Machine-learning estimates, not calculations

ML-predicted HSE run on c-In2O3, O_{i}–Se_{O} complex finished: pair binding energy for neutral defects (energy cost of separating the pair) = 0.55 eV